Learned estimates of DFT results for possibly hypothetical materials:

ML-r2SCAN with hybrid band edges gives a-Hf$_{0.9}$Lu$_{0.1}$O$_{1.19}$N$_{0.51}$/ML WSe$_{2}$ (remark: a learned potential made the glass; this method failed a lab check) a conduction-edge offset (insulator relative to the semiconductor) of 1.4 eV.
ML-r2SCAN+rVV10 predicts that Ag$_{3}$Sn$_{2}$Ge$_{3}$P$_{6}$ in I-43m, no. 217 (T = 300 K) has a κ$_{L}$ (isotopically pure) of 1.1 W/(m·K).
ML-r2SCAN+rVV10 gives Fm-3m AgBr(100) on P63mc CdS(10-10) (remark: this method failed a lab check) a work per unit area to separate the interface into two free surfaces of 0.6 J/m^2.
ML-r2SCAN+rVV10 predicts that amorphous lanthanum zirconium aluminum oxynitride (La$_{0.51}$Zr$_{0.3}$Al$_{0.19}$O$_{0.45}$N$_{0.8}$) (remark: a learned potential made the glass) has a tensile modulus of 96 GPa.
ML-DFT-r2SCAN gives YAgGa$_{6}$ in P4/mmm, no. 123 a predicted electronic band gap of 0.0 eV.
ML-DFT-HSE06 gives NiN in P4/nmm, no. 129 a predicted electronic band gap of 0.0 eV.
ML-DFT-r2SCAN predicts that Hf$_{15}$SiO$_{32}$ in Im-3m, no. 229 has an average lattice thermal conductivity κ$_{L}$ at 300 K without isotope scattering (Boltzmann transport equation, r2SCAN) of 5 W/(m·K).
ML-DFT-r2SCAN predicts that Al4Sn in Imma has a predicted electronic band gap of 0.0 eV.
ML-HSEsol predicts that HgZnP$_{4}$ in C2, no. 5 has a static ε$_{r}$ of 13.
ML-r2SCAN+rVV10 predicts that bilayer BiAsO3 (remark: this method failed a lab check) has an energy per unit area required to separate the layers of 0.37 J/m^2.
ML-DFT-r2SCAN predicts that Ti$_{2}$NbV$_{2}$B$_{6}$ in Cmmm, no. 65 has a bulk modulus B of 261 GPa.
ML-DFT-HSE06 predicts that Ba$_{5}$Bi$_{2}$OTe in P4/mmm, no. 123 has a predicted electronic band gap of 0.9 eV.
ML-r2SCAN with hybrid band edges gives a-Tb$_{0.9}$Zr$_{0.1}$O$_{1.55}$/InSb (remark: a learned potential made the glass; this method failed a lab check; 4f levels left out) a conduction-edge offset (insulator relative to the semiconductor) of 2.9 eV.
ML-DFT-r2SCAN gives the crystalline TaZrN$_{2}$/a-Al$_{2}$O$_{3}$ interface (remark: a learned potential made the glass) an unrelaxed work of separation of 1.1 J/m^2.
ML-DFT-r2SCAN predicts that the crystalline IrMo/a-HfO$_{2}$ interface (remark: a learned potential made the glass) has an unrelaxed work of separation of 2.8 J/m^2.
ML-DFT-r2SCAN gives the Au$_{3}$Ta/a-SiO$_{2}$ interface (remark: a learned potential made the glass; this method failed a lab check) an effective work function of 4.5 eV.
ML-DFT-r2SCAN gives Zr$_{5}$Si$_{3}$ deposited on 4H-SiC (000-1) an areal energy density of the interface of 1.8 J/m^2.
ML-DFT-r2SCAN predicts that EuZnAsBr in P4/nmm, no. 129 (remark: without LO-TO splitting) has a highest-frequency Γ mode without LO–TO splitting of 210 cm⁻¹.
ML-r2SCAN with HSE06 band edges gives Si incorporated on the B sublattice in Ga$_{3}$BN$_{4}$ in Pm, no. 6 (growth conditions giving the lowest defect formation energy) (remark: further charges may be stable) a midgap formation energy of -0.6 eV.
ML-r2SCAN+rVV10 predicts that amorphous Al49Ca25Ni14Si12 oxide (remark: a learned potential made the glass) has a tensile modulus of 97 GPa.
ML-DFT-HSE06 predicts that C incorporated on the Sb sublattice in AlSb in P6$_{3}$mc, no. 186 (remark: further charges may be stable) has a (0/1-) charge transition level above the VBM of 0.1 eV.
ML-r2SCAN+rVV10 with HSE06 band edges predicts that P63/mcm Hf5Ge3(10-10) on R-3m Ba2NF(10-14) (remark: this method failed a lab check) has an n-type barrier height of 0.0 eV.
ML-DFT-r2SCAN predicts that the (10-14) face of ThTiC$_{2}$ in R-3m, no. 166 has a CO adsorption energy (r2SCAN) of -1.9 eV.
ML-HSE06 + spin-orbit coupling gives Zn0.1875Cd0.0625Mg0.75Te/In0.875Al0.125Sb on InSb(110) (remark: this method failed a lab check) a VBM of the first layer relative to the second layer of -1.2 eV.